A fitted model's guesses for possibly hypothetical materials (not calculations).

With ML-r2SCAN+rVV10 with HSE06 band edges, we obtain for the interface between Ir(111) and YAlO3(100) an electron barrier of 3.8 eV.

With ML-r2SCAN, we obtain for NpCeO2Te (I4mm) an electron effective mass of 3 m_e.

With ML-r2SCAN+rVV10, we obtain for TbAs(100) (Fm-3m) on top of CaMg2Sb2(10-11) (P-3m1) (remark: this method failed a lab check) a work of separation of 0.8 J/m².

With ML-r2SCAN, we obtain for B-doped Mo at 700 K a free energy of segregation to grain boundaries of -2.9 eV.

Calculations on CoMnCaGe2 (P2_1/c) with ML-r2SCAN yield a plasma frequency of 1.9 eV.

With ML-r2SCAN, we obtain for Nb2MnSi3 (P63/mmc) a bulk modulus of 206 GPa.

With ML-r2SCAN, we obtain for paired Ta-on-Ti and Ti-on-Ta antisites in Ta7Ti (P4/mmm) (charge: 0) an energy to exchange two nearby atoms of -0.1 eV.

Calculations on gallium incorporated on the germanium sublattice in BeMgGe2As4 (I-4) with an ML model of the study of a defect (r2SCAN, against HSE06's band edges) (remark: further charges may be stable) yield a defect's formation energy in mid-gap, under the growth that favours it of 0.0 eV.

With ML-r2SCAN, we obtain for melt-quenched amorphous silicon lanthanum aluminum oxynitride (La/(Si+La+Al) = 0.21, Al/(Si+La+Al) = 0.09, N/(N+O) = 0.63) (remark: a learned potential made the glass) a static dielectric constant of 12.

With ML-r2SCAN, we obtain for a-HfO2 with a NiTi overlayer (remark: a learned potential made the glass; this method failed a lab check) an effective work function of 3.7 eV.

Calculations on PdTc2O8 (P-4) with ML-vdW-DF3-opt2 yield a formation energy of -1.2 eV/atom.

Calculations on LiAg (Pm-3m) with ML-HSE06 yield an estimated band gap of 0.0 eV.

Calculations on 1L-α-In2Se3 (octahedral In down)/In(101) with ML-r2SCAN+rVV10 yield a unrelaxed work of separation of 0.5 J/m².

Calculations on BaSi7N10 (P1) with ML-r2SCAN+rVV10 (remark: without LO-TO splitting) yield a highest zone-center phonon of 1165 cm-1.

With ML-r2SCAN, we obtain for paired Zn-on-Pd and Pd-on-Zn antisites in ZnPd2Sr2 (C2/c) (charge: 0) an energy to exchange two nearby atoms of 0.7 eV.

Calculations on the interface between Bi(0001) and N-ended Ta2N(0001) with ML-r2SCAN+rVV10 (remark: this method failed a lab check) yield a work of separation of 0.5 J/m².